Surrogate-model predictions

estimated HSE06 run on zinc-blende ZnTe, nearest-neighbor pair of silicon substituting for zinc and magnesium in place of one zinc atom finished: defect-pair binding energy for Mg_Zn(0) + Si_Zn(+2) → Mg_Zn–Si_Zn(+2) = 0.12 eV
surrogate HSE06 run on In0.5Ga0.5As, with In and Ga in alternate (001) planes (the real alloy is mostly random), Li on the In sublattice adjacent to S occupying one As site finished: complex binding energy for total charge -1 = 0.95 eV
estimated HSE06 run on tetragonal SrTiO3, Na atom occupying a Ti site beside Li on the Ti site finished: reaction energy gain for Li_Ti(-1) + Na_Ti(-1) → Li_Ti–Na_Ti(-2) = 0.7 eV
ML-estimated HSE06 run on zinc-blende CdTe, La on Cd's site next to a vacancy of Cd finished: neutral binding energy = 1.4 eV
ML-HSE06 run on rutile SnO2, Si on the Sn sublattice and Sb substituting for Sn side by side finished: Fermi-level-dependent binding energy at the conduction band's bottom = 0.11 eV
ML-predicted HSE06 run on 4H-SiC, S on C's site next to Ta on C's site finished: fixed-charge binding energy for S_C(0) + Ta_C(0) → S_C–Ta_C(0) = 0.75 eV
ML-estimated HSE06 run on zinc-blende InP (F-43m), nearest-neighbor pair of an extra, interstitial chlorine atom and a C_In substitution finished: stabilization energy of the pair in C_In(+1) + Cl_i(-1) → C_In–Cl_i(0) = 1.24 eV
estimated HSE06 run on beta-Ga2O3, nearest-neighbour pair of the C-on-O substitution and Mn on the Ga sublattice finished: binding energy in the neutral charge state = 0.36 eV